Surrogate-model predictions

According to surrogate r2SCAN+rVV10, P6/mmm YB2(10-11) on I4/mmm WSi2(001) has a work of separation of 2.85 J/m².
At the surrogate r2SCAN+rVV10 level, Ir (111) in contact with Ca-terminated CaTiO₃ (010) (remark: this method failed a lab check: a work of adhesion's change between two substrates) shows a work of separation of 1.22 J/m².
According to surrogate r2SCAN+rVV10, a tetragonal SnO₂ (110)/tetragonal Ga₂AsP (100) [zincblende (110)] stack has a work of separation of 1.44 J/m².
According to surrogate r2SCAN+rVV10, a cubic InTe (100)/tetragonal TaNi₂ (001) stack has a work of separation of 2.34 J/m².
At the surrogate r2SCAN+rVV10 level, a cubic YPt₃ (100)/cubic Th (100) stack shows a work of separation of 4.64 J/m².
At the surrogate r2SCAN+rVV10 level, a trigonal Tm₂O₂S (0001)/trigonal SnS₂ (0001) stack shows a work of separation of 0.48 J/m².
According to surrogate r2SCAN+rVV10, La (111) in contact with HfGeO₄ (112) (remark: this method failed a lab check: a work of adhesion's change between two substrates) has a work of separation of 2.84 J/m².
At the surrogate r2SCAN+rVV10 level, an orthorhombic SrHfO₃ (001)/orthorhombic Sr₂Nb₂O₇ (010) stack shows a work of separation of 1.11 J/m².
According to surrogate r2SCAN+rVV10, a tetragonal MnAl (001)/hexagonal NiSb (0001) stack has a work of separation of 3.62 J/m².
According to surrogate r2SCAN+rVV10, C2/m Pt3Si(10-1) on Pm-3m Sc3InN(110) has a work of separation of 4 J/m².
At the surrogate r2SCAN+rVV10 level, a trigonal MgI₂ (0001)/tetragonal BaSe₃ (100) stack shows a work of separation of 0.2 J/m².
According to surrogate r2SCAN+rVV10, P21/m Ta2Se3(10-1) on R-3 Mo3Te4(01-12) has a work of separation of 0.52 J/m².
According to surrogate r2SCAN+rVV10, Cmcm YSi(010) on P63/m Nb3Te4(10-10) has a work of separation of 1.84 J/m².
According to surrogate r2SCAN+rVV10, a tetragonal Cu₂WS₄ (001)/orthorhombic Bi₂TeO₅ (100) stack has a work of separation of 0.27 J/m².
According to surrogate r2SCAN+rVV10, a cubic Fe₄N (100)/hexagonal Ta₅N₆ (0001) stack has a work of separation of 2.84 J/m².
At the surrogate r2SCAN+rVV10 level, Re (0001) in contact with Ti₅Si₃ (10−10) (remark: this method has passed no lab check, and failed one on pairs that react) shows a work of separation of 5.03 J/m².
According to surrogate r2SCAN+rVV10, a cubic Co (100)/cubic LaPt₂ (111) stack has a work of separation of 3.08 J/m².
At the surrogate r2SCAN+rVV10 level, a rhombohedral GaGeTe (0001)/cubic Rb₂Te (111) stack shows a work of separation of 0.16 J/m².
According to surrogate r2SCAN+rVV10, Fm-3m LiCl(100) on C2/c GdNbO4(110) has a work of separation of 0.7 J/m².
At the surrogate r2SCAN+rVV10 level, a tetragonal SrGa₄ (112)/cubic TbAs (100) stack shows a work of separation of 1.03 J/m².
According to surrogate r2SCAN+rVV10, a hexagonal Zn (0001)/orthorhombic HfGeTe₄ (010) stack (remark: this method failed a lab check: work of separation) has a work of separation of 0.28 J/m².
According to surrogate r2SCAN+rVV10, a monoclinic NbAs₂ (10-1)/orthorhombic ScGe (111) stack has a work of separation of 1.72 J/m².
At the surrogate r2SCAN+rVV10 level, a cubic Pt (111)/cubic YMg (111) stack shows a work of separation of 4.48 J/m².
At the surrogate r2SCAN+rVV10 level, an orthorhombic Ti₃B₄ (001)/monoclinic Co₂Al₉ (001) stack shows a work of separation of 3.74 J/m².